compound & symmetry & method & real part of the complex refractive index at 589 nm \\
\hline
NpOBr & F-43m, no. 216 & ML-r²SCAN shifted to the HSE06 gap & 2.28 \\
C12H22CdN4O14 & P-1 & ML-r²SCAN+rVV10 shifted to the HSE06 gap & 1.69 \\